ML-RPBE gives the (101) surface of LiTi2In3 in P4/mmm an E_ads of OH (RPBE) of -1.5 eV. ML-RPBE predicts that the (001) surface of MgRhSi in P4/nmm has an E_ads of OH (RPBE) of -1.1 eV. ML-RPBE predicts that the (10-10) surface of NbSb in P63/mmc has a Cl adsorption energy (RPBE) of -1.7 eV. ML-RPBE predicts that the (110) surface of V2CrPd in P4/mmm has an E_ads of CO (RPBE) of -2.0 eV. ML-RPBE gives the (112) surface of ScNiO3 in Pnma an E_ads of OH (RPBE) of 0.7 eV. ML-RPBE gives the (10-11) surface of CuMo6Se8 in R-3 a N adsorption energy (RPBE) of 1.0 eV. ML-r2SCAN predicts that the (112) surface of DyAu4As3 in P4/mmm has an Ead of H using r²SCAN of -0.1 eV. an ML model of the study of adsorption in HSE06 (starting from r2SCAN+rVV10's structures) gives the (001) surface of CeNi3In6 in Pmmn an E_ads(O) from HSE06 of -1.4 eV. ML-RPBE predicts that the (112) surface of Ni2Pd in I4_1/amd has a H adsorption energy (RPBE) of -0.4 eV. ML-r2SCAN gives the (02-21) surface of CaSb2Te4 in R-3m an adsorption energy of OH calculated with the r²SCAN functional of 0.2 eV. ML-RPBE gives the (201) surface of TiFe6As in P4/mmm an E_ads of CO (RPBE) of -1.7 eV. an ML model of the study of adsorption in HSE06+D4 (starting from r2SCAN's structures) gives the (010) surface of Hf4Sc15Al2N18 in C2/m a ΔE_ads of Cl (HSE06-D4) of -2.7 eV.